formula; symmetry; case; theory; remark; result
GaAs1−xSbx (x = 0.75)/In0.875Al0.125As0.875P0.125 interface, (001) orientation, at the in-plane lattice constant of InAs; -; -; ML-HSE06+SOC; this method failed a lab check; conduction band offset of In0.875Al0.125As0.875P0.125 with respect to GaAs0.25Sb0.75 -0.4 eV
Br4LiNa2Tl; Cmcm; -; ML-r²SCAN+rVV10; -; electron band mass 0.8 m_0
Fe(110)/olivine-type Mg2SiO4(100); -; -; ML-r²SCAN+rVV10; this method failed a lab check; W_sep 1.2 J m-2
Ti3Ni4Ga; P4/mmm; -; ML-r2SCAN meta-GGA; -; estimated energy band gap 0.0 eV
AgAs2LaMg; P3m1; Ag monovacancy (V_Ag), in the growth that favours it most; ML-r²SCAN with HSE06 band edges; further charges may be stable; formation energy for E_F in the middle of the band gap -0.1 eV
C2CoHf2Mg2Ru2; P4/mmm; (110) surface; ML-DFT-LDA; -; vacuum work function 4.4 eV
Ir(111)/orthorhombic perovskite-type NaTaO3(001); -; -; ML-r²SCAN+rVV10 with HSE06 band edges; -; electron Schottky barrier 0.8 eV
Cmcm Zr3AlN(001) on P41212 TeO2(101); -; -; ML-r²SCAN+rVV10 with HSE06 band edges; this method failed a lab check; electron Schottky barrier 1.3 eV